{"formula": "AgAuGe2La", "sg": "I-4m2", "xc": "ML-r2SCAN", "interband ε2 (1.5 eV)": 20}
{"formula": "BaFeNa2O8Ta2", "sg": "C2/m", "xc": "ML-HSE06", "estimated least direct gap [eV]": 2.2}
{"formula": "BiRhTh", "sg": "F-43m", "xc": "ML-r²SCAN+rVV10", "zero point energy [meV/atom]": 19}
{"formula": "TaC (001) with a Na (110) overlayer", "xc": "ML-r²SCAN+rVV10", "remark": "this method failed a lab check", "work of adhesion (at most twice the metal's surface energy) [J/m²]": 0.5}
{"formula": "Ba14HoZn21Ge7Au29", "sg": "P-3m1", "xc": "ML-r2SCAN", "remark": "4f moments left out", "net moment [μB per atom]": 0.00}
{"formula": "BeCdO2", "sg": "C2/c", "xc": "ML-r²SCAN+rVV10", "distance to the next valence band [eV]": 0.06}
{"formula": "C28H24At2CsN16O8", "sg": "P-1", "xc": "ML-r²SCAN+rVV10", "estimated least direct gap [eV]": 1.2}
{"formula": "Ag2PSe4", "sg": "I-42m", "xc": "ML-r2SCAN", "permittivity at 633 nm (ε1)": 5}